Please note that all values here are machine-learned estimates of the indicated method's results, not actual calculations or measurements. Some random noise has been added.

The value we adopt for the surrogate r2SCAN best-site segregation energy of an interstitial Cr atom at the SiGe(001) face beneath a layer of V3Rh (remark: an idealized interface) is -3.6 eV.
In this work, the binding energy (positive if they attract) (between neutral defects) for S on Si's site next to S on Si's site in zinc-blende SiGe (F-43m, an ordered alloy) at the surrogate HSE06 level is 0.7 eV.
In the surrogate HSE06 description of the Hf_i–Nb_Ge complex in zinc-blende SiGe (alloy with ordered site occupancy), the E_bind (neutral defects, positive = bound) is 1.6 eV.
The binding energy of the complex (neutral defects, isolated defects minus complex) obtained with surrogate HSE06 for interstitial niobium next to iron at the germanium position in zinc-blende Si<sub>0.5</sub>Ge<sub>0.5</sub> (#216, ordered alloy phase) is 2.2 eV.
With the surrogate r2SCAN functional, the work of separation (relaxed separated slabs minus the joined interface, per unit area, with the impurity on its preferred side) for the Mo(110)/V-terminated V3Si(001) boundary decorated with 3.4 atoms of O per square nanometre (remark: not checked against measurements) works out to 2.6 J/m².
What does surrogate HSE06 give for the neutral complex binding energy of the nearest-neighbour pair of the Mo adatom and the Mo vacancy in 1L-MoS2? 8.10 eV.
Q: What is the surrogate r2SCAN segregation energy (best interface site versus semiconductor bulk, negative values favour pile-up) for the N-on-Si substitution at the interface between Ag and SiGe(001) (remark: an idealized interface)? A: about -1.2 eV.
At the surrogate HSE06 level, the E_bind (positive means attraction) for neutral pair from neutral constituents for Si-site Ni paired with Si-site vanadium in 4H-SiC (P6_3mc, No. 186) is about 3.41 eV.
Entry for Al2Ti2O7 on Si(001) with an interstitial Mo atom at the interface (remark: an idealized interface; a learned potential made the glass): surrogate r2SCAN best-site segregation energy = 0.1 eV.
The value we adopt for the surrogate HSE06 association energy for neutral pair from neutral constituents (positive means attraction) of Fe_Si-Mn_Ge in zinc-blende SiGe (ordered alloy) is 2.0 eV.
